Estimates from a network trained on simulations for possibly hypothetical materials.

ML-r2SCAN+rVV10 predicts that Zn4SnSe5 [Pnma] has a K0 of 50.0 GPa.